- TlDyTe2 in R-3m, (0001) surface, from the bulk band edges: ML-HSE06 (remark: 4f levels left out) ionization energy 3.34 eV
- Gd2SnO5 in C2/c, (001) surface, from the bulk band edges: ML-r2SCAN ionization energy 5.38 eV
- tetragonal Cu₂HfS₃ in P4̄m2, (111) surface, from the bulk band edges: ML-r²SCAN+rVV10 ionization energy 5.30 eV
- orthorhombic Cs₂RbNpO₅ in Immm, (013) surface, from the bulk band edges: ML-r2SCAN ionization energy 3.82 eV
- trigonal Sr₂Y₂(B₂O₅)(BO₃)₂ in P312, (0001) surface, from the bulk band edges: ML-HSE06 ionization energy 5.35 eV
- Zn3CoSe4 in P-4m2, (112) surface, from the bulk band edges: ML-HSE06 ionization energy 6.30 eV
- Li4SiO4 in P42/n, (110) surface, from the bulk band edges: ML-r2SCAN ionization energy 5.35 eV
- monoclinic Y₇Cu₁₆MoO₃₂ in C2, (001) surface, from the bulk band edges: ML-HSE06 ionization energy 6.32 eV
- tetragonal Zn₂GaPN₄ in I4̄, (121) surface, from the bulk band edges: ML-r2SCAN ionization energy 6.40 eV
- beta-CaB₄O₇, (101) surface, from the bulk band edges: ML-HSE06 ionization energy 7.94 eV
- monoclinic ZnScF₅ in C2/c, (201̄) surface, from the bulk band edges: ML-r2SCAN ionization energy 9.43 eV
- monoclinic BaFeAs₂O₇ in P2₁/c, (011) surface, from the bulk band edges: ML-HSE06 ionization energy 5.17 eV
- CsRbNa2Y4O8 in P21/c, (100) surface, from the bulk band edges: ML-HSE06 ionization energy 3.26 eV
- orthorhombic TiReO₄Cl·2H₂O in Cmcm, (110) surface, from the bulk band edges: ML-r2SCAN ionization energy 7.07 eV
- rhombohedral SrBi₂HfO₆ in R3, (112̄0) surface, from the bulk band edges: ML-r²SCAN+U ionization energy 5.70 eV
- rhombohedral O₂Se in R3m, (112̄0) surface, from the bulk band edges: ML-r²SCAN+rVV10 ionization energy 7.05 eV